Task: estimate the ML-r²SCAN+rVV10 result for amorphous magnesium tantalum oxide (Ta/(Mg+Ta) = 0.42) (remark: a learned potential made the glass).
Answer: Young's modulus 116 GPa

Task: estimate the ML-r²SCAN+rVV10 result for amorphous Sb oxynitride with 52% N (remark: a learned potential made the glass).
Answer: Young's modulus 53 GPa

Q: What does ML-r²SCAN+rVV10 give for amorphous Nb26Se10Si64 (remark: a learned potential made the glass)?
A: The Young's modulus is 122 GPa.

Task: estimate the ML-r²SCAN+rVV10 result for a-ZrLaON (34.5 at.% Zr, 3.8 at.% La, 35.8 at.% O and 25.9 at.% N) (remark: a learned potential made the glass).
Answer: Young's modulus 139 GPa

Task: estimate the ML-r²SCAN+rVV10 result for amorphous hafnium niobium zirconium aluminum oxide (Nb/(Hf+Nb+Zr+Al) = 0.25, Zr/(Hf+Nb+Zr+Al) = 0.23, Al/(Hf+Nb+Zr+Al) = 0.16) (remark: a learned potential made the glass).
Answer: Young's modulus 127 GPa

Q: What does ML-r²SCAN+rVV10 give for amorphous Al44Te56 (remark: a learned potential made the glass)?
A: The Young's modulus is 33 GPa.

Q: What does ML-r²SCAN+rVV10 give for a-Li–As–Te (20 at.% Li, 16 at.% As and 64 at.% Te) (remark: a learned potential made the glass)?
A: The Young's modulus is 23 GPa.

Q: What does ML-r²SCAN+rVV10 give for a-Sc–Te–Se (36 at.% Sc, 26 at.% Te and 38 at.% Se) (remark: a learned potential made the glass)?
A: The Young's modulus is 41 GPa.

Q: What does ML-r²SCAN+rVV10 give for amorphous hafnium silicon tantalum oxide (Si/(Hf+Si+Ta) = 0.18, Ta/(Hf+Si+Ta) = 0.13) (remark: a learned potential made the glass)?
A: The Young's modulus is 122 GPa.

Task: estimate the ML-r²SCAN+rVV10 result for amorphous K77Te23 (remark: a learned potential made the glass).
Answer: Young's modulus 18 GPa

Q: What does ML-r²SCAN+rVV10 give for a-Ta–Te–Se (17 at.% Ta, 71 at.% Te and 12 at.% Se) (remark: a learned potential made the glass)?
A: The Young's modulus is 23 GPa.

Q: What does ML-r²SCAN+rVV10 give for amorphous indium zinc magnesium oxide (Zn/(In+Zn+Mg) = 0.29, Mg/(In+Zn+Mg) = 0.08) (remark: a learned potential made the glass)?
A: The Young's modulus is 106 GPa.

Q: What does ML-r²SCAN+rVV10 give for amorphous Ge36Ga13Te51 (remark: a learned potential made the glass)?
A: The Young's modulus is 31 GPa.

Task: estimate the ML-DFT-r2SCAN result for amorphous Si64Zr15C13Fe8 (remark: a learned potential made the glass; the modulus is about 15% above a fully relaxed glass's).
Answer: Young's modulus 129 GPa

Q: What does ML-r²SCAN+rVV10 give for amorphous In61Zn23Al8Ga8 oxide (remark: a learned potential made the glass)?
A: The Young's modulus is 107 GPa.

Task: estimate the ML-r²SCAN+rVV10 result for amorphous Lu41Se59 (remark: a learned potential made the glass).
Answer: Young's modulus 55 GPa

Task: estimate the ML-r²SCAN+rVV10 result for amorphous In65Mg23Bi12 oxide (remark: a learned potential made the glass).
Answer: Young's modulus 98 GPa

Q: What does ML-r²SCAN+rVV10 give for amorphous titanium lanthanum oxide (La/(Ti+La) = 0.42) (remark: a learned potential made the glass)?
A: The Young's modulus is 99 GPa.

Q: What does ML-r²SCAN+rVV10 give for amorphous strontium hafnium aluminum oxide (Hf/(Sr+Hf+Al) = 0.3, Al/(Sr+Hf+Al) = 0.2) (remark: a learned potential made the glass)?
A: The Young's modulus is 80 GPa.

Task: estimate the ML-r²SCAN+rVV10 result for a-In–Ge–Si–Te (8 at.% In, 25 at.% Ge, 25 at.% Si and 42 at.% Te) (remark: a learned potential made the glass).
Answer: Young's modulus 36 GPa

Task: estimate the ML-r²SCAN+rVV10 result for a-SiMgON (32.2 at.% Si, 7.6 at.% Mg, 36.7 at.% O and 23.5 at.% N) (remark: a learned potential made the glass).
Answer: Young's modulus 138 GPa

Q: What does ML-r²SCAN+rVV10 give for a-Zn–Si–Te (22 at.% Zn, 37 at.% Si and 41 at.% Te) (remark: a learned potential made the glass)?
A: The Young's modulus is 41 GPa.

Q: What does ML-r²SCAN+rVV10 give for a-Ti–Sb–Se (23 at.% Ti, 58 at.% Sb and 19 at.% Se) (remark: a learned potential made the glass)?
A: The Young's modulus is 40 GPa.

Task: estimate the ML-r²SCAN+rVV10 result for a-In–Ge–Te (45 at.% In, 50 at.% Ge and 5 at.% Te) (remark: a learned potential made the glass).
Answer: Young's modulus 56 GPa

Q: What does ML-r²SCAN+rVV10 give for amorphous silicon boron zirconium oxide (B/(Si+B+Zr) = 0.26, Zr/(Si+B+Zr) = 0.1) (remark: a learned potential made the glass)?
A: The Young's modulus is 53 GPa.

Q: What does ML-r²SCAN+rVV10 give for a-Co–S (9 at.% Co and 91 at.% S, mass density 2.351 g cm⁻³) (remark: a learned potential made the glass)?
A: The Young's modulus is 24 GPa.

Task: estimate the ML-r²SCAN+rVV10 result for amorphous niobium barium oxide (Ba/(Nb+Ba) = 0.15) (remark: a learned potential made the glass).
Answer: Young's modulus 60 GPa

Q: What does ML-DFT-r2SCAN give for amorphous Ni73Y21Si6 (remark: a learned potential made the glass; the modulus is about 15% above a fully relaxed glass's)?
A: The Young's modulus is 92 GPa.

Q: What does ML-r²SCAN+rVV10 give for amorphous C60H40 at 2.604 g/cm³ (remark: a learned potential made the glass)?
A: The Young's modulus is 469 GPa.

Task: estimate the ML-r²SCAN+rVV10 result for amorphous Zr56Hf36Ba8 oxide (remark: a learned potential made the glass).
Answer: Young's modulus 127 GPa

Task: estimate the ML-r²SCAN+rVV10 result for amorphous Si29Te71 (remark: a learned potential made the glass).
Answer: Young's modulus 16 GPa

Q: What does ML-r²SCAN+rVV10 give for amorphous titanium tantalum bismuth tellurium oxide (Ta/(Ti+Ta+Bi+Te) = 0.14, Bi/(Ti+Ta+Bi+Te) = 0.14, Te/(Ti+Ta+Bi+Te) = 0.13) (remark: a learned potential made the glass)?
A: The Young's modulus is 89 GPa.